Calculated results with some random noise added

approximate HSE06 predicts that Zn on Si's site next to a vacancy of Si in diamond cubic Si in Fd-3m has a binding energy of the pair in charge state 0 of 2.02 eV.

approximate r2SCAN gives Te_Si bound to a nearest-neighbour Si vacancy [+1] in SiC in P63mc (4H, unpaired electrons: 1) a migration barrier (within the (0 0 1) plane) of 5.53 eV.